At the ML-r2SCAN level, the Ni(Mg) alloy at 500 K shows a grain-boundary segregation free energy ΔG_seg of -0.58 eV.
According to ML-HSE06 on a learned potential's paths, Lu migration by the interstitial mechanism in BiLuS3 (R3c) (charge: 3, path: the easiest) has a diffusion energy barrier of 1.81 eV.